# Machine-learning estimates for real and hypothetical materials (not first-principles results)

[ML-DFT-r2SCAN] amorphous SiO2/HfO2 with an oxide layer of 75% Zr and 25% Sr (remark: a learned potential made the glass; this method failed a lab check; the HfO2 is largely crystalline): threshold voltage shift = -0.42 V
[ML-DFT-r2SCAN] (112)-oriented Ti12Al9V6Ni7 surface (Immm): workfunction = 4.0 eV
[ML-r2SCAN with hybrid band edges] amorphous In1O0.33N0.78 on GaN (remark: a learned potential made the glass; this method failed a lab check): conduction-band offset ΔE_c (barrier for electrons) = -1.4 eV
[ML-DFT-HSE06] YPdSrSn (F-43m): estimated band gap = 0.0 eV
[ML-r2SCAN on a learned potential's paths] Si2InAs (I-42d), arsenic vacancy migration, path: the easiest: migration barrier = 1.9 eV
[ML-DFT-r2SCAN] CuGe2Au3O8 (Pbca): modulus of rigidity (G) = 24 GPa
[ML-r2SCAN+rVV10 with HSE06 band edges] Imm2 Cu2GeTe3(010) on Cc Cu2GeS3(010) (remark: this method failed a lab check): n-SBH = 0.6 eV
[ML-DFT-r2SCAN] CaPo (Fm-3m), (211) surface: ionization potential = 4.7 eV
[ML-DFT-r2SCAN] (001)-oriented La5Sc5Si6 surface (Amm2): specific surface energy = 0.9 J/m²
[ML-r2SCAN+rVV10] SrPdMg2 (Cmcm), (130) surface: specific surface energy = 0.8 J/m²
[ML-r2SCAN+rVV10 with HSE06 band edges] orthorhombic BaTiO3 (100)/Ca2SnO4 (101): valence band offset (BaTiO3 relative to Ca2SnO4) = 0.3 eV
[ML-DFT-r2SCAN] Ru4Al3Si (P4/mmm): E_form = -0.7 eV atom⁻¹
[ML-r2SCAN+rVV10] Ta (110) contact to single-layer BiOI: unrelaxed work of separation W_sep = 0.8 J/m²
[ML-DFT-r2SCAN] RePdAl4 (P21/c): ρ(300 K) = 39 μΩ cm
[ML-DFT-r2SCAN] Sc9P4WC5 (P-31c): E_form = -1.0 eV atom⁻¹
[ML-r2SCAN+rVV10] ZrScAs5O16 (P21): estimated band gap = 4.2 eV
[ML-r2SCAN+rVV10] C12H22N2O2S2 (P-1): m_e* = 4 m0
[ML-r2SCAN+rVV10] (121)-oriented Pt3Pb3Bi4 surface (I4/m): workfunction = 4.1 eV
[ML-r2SCAN+rVV10] (0001)-oriented LiRh2AuSe4 surface (R-3m): ionization potential = 4.5 eV
[ML-DFT-r2SCAN] interface between Mn2Ga5 and Cd2SeTe (001): interfacial energy = 1.1 J/m²
[ML-DFT-r2SCAN] amorphous SiO2/HfO2 with a mixed-oxide dipole layer (75% Dy, 25% Li) (remark: a learned potential made the glass; this method failed a lab check; the HfO2 is largely crystalline): threshold voltage shift = -0.57 V
[ML-r2SCAN+rVV10] InCuIBrCl2 (P1): m_e* = 0.5 m0
[ML-r2SCAN+rVV10] Pb2Te3 (R-3m): E_form = -0.2 eV atom⁻¹
[ML-r2SCAN+rVV10] Fm-3m YSe(100) on I-42m Cu2ZnGeSe4(001) (remark: this method failed a lab check): ideal work of separation (W_sep) = 1.3 J/m²